Crystal & Functional & Remark & Reversible work per unit area to separate the interface into two free surfaces [J/m²] \\
\hline
Mo(110) on W2B(101) (CuAl2 structure) & ML-r2SCAN+rVV10 & this method failed a lab check & 5.43 \\
Sb(0001)/PtCoO$_2$(01$\bar{1}$2) & ML-r2SCAN+rVV10 & this method failed a lab check & 0.95 \\